Dy<sub>15</sub>SbO<sub>24</sub> (space group R3), (11-20) surface
functional: ML-r2SCAN
surface energy: 1.2 J/m²

Hf<sub>3</sub>ON (space group C2/m), (11-1) surface
functional: ML-r2SCAN
surface energy: 1.9 J/m²

Gd2Zr2Si3C (space group P4mm), (105) surface
functional: ML-r2SCAN
surface energy: 1.5 J/m²

Rh<sub>3</sub>Si (space group Pm-3n), (310) surface
functional: ML-r2SCAN+rVV10
surface energy: 2.5 J/m²

V<sub>2</sub>RuRh<sub>9</sub> (space group P4/mmm), (211) surface
functional: ML-r2SCAN
surface energy: 2.6 J/m²

La<sub>16</sub>Y<sub>2</sub>Mg<sub>3</sub>Rh (space group C2/m), (001) surface
functional: ML-r2SCAN
surface energy: 0.8 J/m²

Sr<sub>3</sub>Ni<sub>6</sub>As<sub>2</sub>P<sub>4</sub> (space group Immm), (150) surface
functional: ML-PBEsol
surface energy: 0.8 J/m²

BaTa3O8 (space group Cm), (201) surface
functional: ML-r2SCAN
surface energy: 0.9 J/m²